# Machine-learning estimates for possibly hypothetical materials (not first-principles results)

With ML-r2SCAN+rVV10, we obtain for the Bi3 Nd1 (101) surface in I4/mmm a surface energy σ of 0.61 J/m2.
Calculations on Cs2 F6 Ni1 Pb1 in P6_3/mmc with ML-r2SCAN+U yield a me* of 5.7 m_e.